Surrogate-model predictions for possibly hypothetical materials:

Calculations on orthorhombic CoIr₂ (Pmma) with ML-DFT (r2SCAN) yield a free-carrier plasma frequency of 4.5 eV.
With ML-RPBE, we obtain for the (110) surface of MnV (Pm-3m) an OH adsorption energy (RPBE) of -1.4 eV.
With ML-DFT (r2SCAN), we obtain for a NiPd/amorphous HfO₂ gate stack, with 2 O/nm² at the interface (remark: a learned potential made the glass) an unrelaxed W_sep of 2.0 J m⁻².
Calculations on rhombohedral NbSnGeMoP₂ (R32) with ML-DFT (r2SCAN) yield a shear elastic modulus of 80 GPa.
Calculations on orthorhombic CdAsSe₂Cl (Pnma) with ML-r²SCAN+rVV10, without spin-orbit coupling, over all directions yield an electron band mass of 0.3 m_e.
Calculations on monoclinic Sc₅Nb₃N₁₀(011) (P2) with ML-DFT (r2SCAN) yield a VBM depth below vacuum of 4.7 eV.
With ML-r²SCAN+rVV10, we obtain for monoclinic LaPaS₄ (C2/m) a ΔEf of -2.1 eV/atom.
Calculations on a-SiAlOxNy (Si:Al = 91:9, O:N = 78:22) with an ML model of a learned potential yield a ρ of 2.5 g cm⁻³.